Machine-learning estimates, not calculations

cubic Na(100)/TiSi2(001) [Fddd] interface by ML-r2SCAN+rVV10 -> work of separation 0.83 J/m²
rhombohedral CaPdF6(01-12)/orthorhombic SrZnO2(001) interface by ML-r2SCAN+rVV10 -> work of separation 1.34 J/m²
Pbcm TlF(100) on P21/m HfSe3(001) by ML-r2SCAN+rVV10 -> work of separation 0.28 J/m²
monoclinic AlWO4(20-1)/rhombohedral Al2O3(01-12) interface by ML-r2SCAN+rVV10 -> work of separation 0.69 J/m²
rhombohedral MoB2(10-14)/trigonal La2O2Se(01-11) interface by ML-r2SCAN+rVV10 (remark: this method failed a lab check: work of separation) -> work of separation 1.32 J/m²
hexagonal NbGe2(10-10)/rhombohedral AlF3(11-20) interface by ML-r2SCAN+rVV10 (remark: this method failed a lab check: work of separation) -> work of separation 0.92 J/m²
cubic RbBr(100)/cubic ZnSe(110) interface by ML-r2SCAN+rVV10 -> work of separation 0.24 J/m²
cubic YNi2(110)/cubic RbCaF3(110) interface by ML-r2SCAN+rVV10 (remark: this method failed a lab check: work of separation) -> work of separation 1.03 J/m²
P42/mnm MoO2(100) on Cmcm CaTi2O4(010) by ML-r2SCAN+rVV10 -> work of separation 2.23 J/m²
tetragonal NbGa3(001)/orthorhombic BaCO3(101) interface by ML-r2SCAN+rVV10 (remark: this method failed a lab check: work of separation) -> work of separation 0.6 J/m²
tetragonal Zr3GeO8(001)/orthorhombic CdUO4(010) interface by ML-r2SCAN+rVV10 -> work of separation 0.87 J/m²
cubic PdAs2(110)/orthorhombic Rh2S3(001) interface by ML-r2SCAN+rVV10 (remark: this method failed a lab check: work of separation) -> work of separation 1.91 J/m²
Pbam Ru5Si3(010) on Fm-3m YP(100) by ML-r2SCAN+rVV10 -> work of separation 2.54 J/m²
hexagonal Ru(10-10)/tetragonal In(001) interface by ML-r2SCAN+rVV10 -> work of separation 3.12 J/m²
Pt3Sn(111)–zinc blende-type BN(110) interface by ML-r2SCAN+rVV10 (remark: this method failed its lab check) -> work of separation 1.04 J/m²
hexagonal CdSe(0001)A/trigonal CaZn2As2(10-11) interface by ML-r2SCAN+rVV10 -> work of separation 0.55 J/m²